ML-r²SCAN gives tetragonal Y$_2$Sn$_2$O$_5$Se$_2$ [I4/mmm, #139] a Pugh's ratio B/G of 2.05.
ML-r²SCAN gives hexagonal Sr$_5$CaGa$_5$ [P$\bar{6}$m2, #187] a Pugh's ratio B/G of 1.71.
ML-r²SCAN gives trigonal KVWO$_6$ [P$\bar{3}$1c, #163] a Pugh's ratio B/G of 2.27.
ML-r²SCAN predicts that PdIn2Ti2S6 [C2/m] has a Pugh's ratio B/G of 1.75.
ML-r²SCAN predicts that monoclinic La$_8$SiZn$_2$ [C2/m, #12] has a Pugh's ratio B/G of 2.78.
ML-r²SCAN gives tetragonal CsSc$_3$Os$_2$Sn [I4/mmm, #139] a Pugh's ratio B/G of 1.70.
ML-r²SCAN gives tetragonal La$_2$NiPdC [P4/mmm, #123] a Pugh's ratio B/G of 2.65.
ML-r²SCAN gives orthorhombic Y$_4$Sb$_3$Fe [Cmmm, #65] a Pugh's ratio B/G of 1.70.
ML-r²SCAN gives tetragonal BaHf$_2$Ge$_5$As$_{12}$Pd$_3$ [I$\bar{4}$c2, #120] a Pugh's ratio B/G of 2.26.
ML-r²SCAN gives orthorhombic Sr$_3$Pt$_4$Mg$_7$ [P2$_1$2$_1$2, #18] a Pugh's ratio B/G of 2.30.
ML-r2SCAN+rVV10 predicts that triclinic C$_{16}$H$_{18}$Cs$_2$As$_4$O$_{12}$V$_2$ [P$\bar{1}$, #2] has a Pugh's ratio B/G of 2.13.
ML-r²SCAN predicts that tetragonal HoSeF [P4/nmm, #129] has a Pugh's ratio B/G of 1.92.
ML-r²SCAN predicts that tetragonal Sc$_2$MgCa$_3$Sb$_4$ [P$\bar{4}$m2, #115] has a Pugh's ratio B/G of 1.74.
ML-r²SCAN predicts that Pt6Zn2C [P4/mmm] has a Pugh's ratio B/G of 3.28.
ML-r²SCAN gives monoclinic Ca$_2$Gd$_3$Ga$_3$Sn$_2$ [C2/m, #12] a Pugh's ratio B/G of 1.47.
ML-r2SCAN+rVV10 predicts that K2CoSe2 [Ibam] has a Pugh's ratio B/G of 2.49.
ML-r²SCAN predicts that Y2GaSn2 [P4/mbm] has a Pugh's ratio B/G of 2.58.
ML-r²SCAN predicts that Y2TaSnN [P4/mmm] has a Pugh's ratio B/G of 2.12.
ML-r²SCAN gives triclinic Nd$_2$Ge$_3$O$_9$ [P$\bar{1}$, #2] a Pugh's ratio B/G of 2.32.
ML-r²SCAN predicts that Tb5Mg4Fe [P4/mmm] has a Pugh's ratio B/G of 1.99.
ML-r²SCAN gives tetragonal TaHf$_5$Pt$_2$ [P$\bar{4}$m2, #115] a Pugh's ratio B/G of 2.69.
ML-r²SCAN predicts that tetragonal Na$_2$AgSn$_2$ [I4$_1$/amd, #141] has a Pugh's ratio B/G of 2.05.
ML-r²SCAN predicts that cubic DyPdIn [F$\bar{4}$3m, #216] has a Pugh's ratio B/G of 3.64.
ML-r²SCAN predicts that orthorhombic Fe$_3$CoGe$_2$Sb$_2$ [Pmm2, #25] has a Pugh's ratio B/G of 1.57.
ML-r²SCAN gives V10Si2Ge3N5 [P42/mmc] a Pugh's ratio B/G of 1.74.
ML-r²SCAN gives tetragonal CaAuZnAl$_2$ [I4mm, #107] a Pugh's ratio B/G of 2.13.
ML-r²SCAN predicts that CaTa2Pd10Pt3 [P63mc] has a Pugh's ratio B/G of 2.69.
ML-r²SCAN predicts that rhombohedral Y$_2$PO [R$\bar{3}$m, #166] has a Pugh's ratio B/G of 1.60.
ML-r²SCAN gives SrMnAgIn [P4/nmm] a Pugh's ratio B/G of 2.16.
ML-r2SCAN+U+rVV10 predicts that monoclinic Ba$_3$Co$_3$(TeO$_6$)(PO$_4$)$_2$ [C2/m, #12] has a Pugh's ratio B/G of 2.69.
ML-r²SCAN predicts that Li8Ta9Pd3N15 [P-62m] has a Pugh's ratio B/G of 1.79.
ML-r²SCAN gives Y5Mn3Cr2Cu5 [Pmc21] a Pugh's ratio B/G of 2.17.